ML-DFT-r2SCAN predicts that Sr3Nb glass (remark: a learned potential made the glass) has a formation energy of 0.19 eV/atom. ML-DFT-r2SCAN gives Al4Hf glass (remark: a learned potential made the glass) a formation energy of -0.11 eV/atom. ML-r2SCAN+rVV10 predicts that amorphous Al–Sc–Li–O (16.3 at.% Al, 15.8 at.% Sc, 13.1 at.% Li and 54.8 at.% O) (remark: a learned potential made the glass) has a formation energy of -3.24 eV/atom. ML-DFT-r2SCAN gives NiBiZrSi glass (atomic ratio Ni:Bi:Zr:Si = 59:11:10:20) (remark: a learned potential made the glass) a formation energy of -0.30 eV/atom. ML-r2SCAN+rVV10 predicts that amorphous Hf54Lu46 oxide (remark: a learned potential made the glass) has a formation energy of -3.76 eV/atom. ML-r2SCAN+rVV10 gives amorphous Ni72Al28 oxide (remark: a learned potential made the glass) a formation energy of -2.08 eV/atom. ML-r2SCAN+rVV10 predicts that amorphous Sn–Ga–In–Zn–O (25.7 at.% Sn, 6 at.% Ga, 2.1 at.% In, 1.4 at.% Zn and 64.9 at.% O) (remark: a learned potential made the glass) has a formation energy of -1.77 eV/atom. ML-DFT-r2SCAN gives FeTiB glass (atomic ratio Fe:Ti:B = 65:27:8) (remark: a learned potential made the glass) a formation energy of -0.01 eV/atom. ML-r2SCAN+rVV10 predicts that amorphous SiNOH (atomic ratio Si:N:O:H = 44:35:8:13, mass density 2.644 g cm⁻³) (remark: a learned potential made the glass) has a formation energy of -0.92 eV/atom. ML-DFT-r2SCAN predicts that CoYFeB glass (atomic ratio Co:Y:Fe:B = 47:24:8:21) (remark: a learned potential made the glass) has a formation energy of -0.08 eV/atom. ML-r2SCAN+rVV10 gives amorphous Si–B–Al–O (23.3 at.% Si, 9.9 at.% B, 2.1 at.% Al and 64.7 at.% O) (remark: a learned potential made the glass) a formation energy of -2.87 eV/atom. ML-r2SCAN+rVV10 gives amorphous Si–Li–B–O–N (25.6 at.% Si, 16 at.% Li, 1.7 at.% B, 46.5 at.% O and 10.2 at.% N) (remark: a learned potential made the glass) a formation energy of -2.48 eV/atom. ML-r2SCAN+rVV10 gives amorphous Hf–B–Al–Si–O (13.1 at.% Hf, 11.3 at.% B, 7.7 at.% Al, 4.4 at.% Si and 63.5 at.% O) (remark: a learned potential made the glass) a formation energy of -3.18 eV/atom. ML-r2SCAN+rVV10 predicts that amorphous Te–La–O (23.6 at.% Te, 11.6 at.% La and 64.7 at.% O) (remark: a learned potential made the glass) has a formation energy of -1.95 eV/atom. ML-r2SCAN+rVV10 predicts that amorphous Ga at 2.869 g/cm³ (remark: a learned potential made the glass) has a formation energy of 0.21 eV/atom. ML-r2SCAN+rVV10 predicts that amorphous La–Ta–O (19.9 at.% La, 14.4 at.% Ta and 65.8 at.% O) (remark: a learned potential made the glass) has a formation energy of -3.51 eV/atom.